Rough figures, taken from calculations and perturbed at random.

Going by approximate r2SCAN+rVV10 with HSE06 band edges, the electron barrier from the bottom layer into the top layer for a bilayer with ZrNI on top of MoSe2 should be about -0.66 eV.
Our approximate r2SCAN+rVV10 with HSE06 band edges estimate of the electron barrier from the bottom layer into the top layer for a bilayer with Mo0.75W0.25Te2 on top of WS2 is 0.34 eV.
We report the approximate r2SCAN+rVV10 with HSE06 band edges hole barrier from the bottom layer into the top layer for a bilayer with PtSe2 on top of WTeS (remark: this method failed a lab check: barrier for holes) as about 0.15 eV.
Going by approximate r2SCAN+rVV10, the work of separation for Pnma YScO3(110) on Pbcm PbO(100) should be about 0.7 J m⁻².
For Te substituting for As or P at the In0.5Ga0.5P/GaAs(001) interface (1.56·10¹⁴ at./cm²), the approximate r²SCAN energy to transfer the dopant from the In0.5Ga0.5P interior to the interface is about 0.05 eV.
The value we adopt for the approximate HSE06 metastable (3+/2+) CTL below the CBM of the Ge-vacancy pair (Ge_La–V_O) in hexagonal lanthana is 1.31 eV.
In the case of the vacancy-vacancy pair (V_S–V_S) in zinc-blende ZnS (#216), the metastable (4+/3+) CTL above the VBM from approximate HSE06 is about 0.61 eV.
Property: unrelaxed work of separation; system: the crystalline IrW/amorphous Al2O3 interface (remark: a learned potential made the glass); approximate r²SCAN value: 2.48 J m⁻².
For the energy to transfer the dopant from the GaSb interior to the interface for InAs on (001) GaSb with C substitution for Sb at the interface (1.33·10¹⁴ at./cm²), the approximate HSE06 value is about -0.02 eV.
Question: For the N-N pair (N_P–N_P) in ZB indium(III) phosphide, what is the association energy (positive if bound) for N_P^{0} + N_P^{0} → (N_P-N_P)^{0} in approximate r²SCAN? Answer: about 0.0 eV.
At the approximate HSE06+SOC level, the change in electron barrier height (ΔΦB,n) for the P dopant occupying Si site 1 in plane 1 of an amorphous Pt0.50Si0.50 contact to Si (2 Pt and 2 Si nearest neighbors, sample 3) is about -0.1 eV.
Property: association energy (positive if bound) for neutral pair from neutral constituents; system: the Ge-Si pair (Ge_C–Si_C) in cubic diamond (carbon); approximate HSE06 value: about -2.7 eV.
This section concerns a (11-22) grain boundary in Ru with interstitial O at site 3, whose segregation energy per defect in approximate r2SCAN (Ansatz, on a learned potential's structure, mesh ang: 32) is -0.13 eV.
Entry for As hopping between interstitial positions in tetragonal STO (+3 charge state) (remark: At the highest saddle the closed shell isn't the lowest electronic state): approximate HSE06 3D migration barrier = about 1.8 eV.
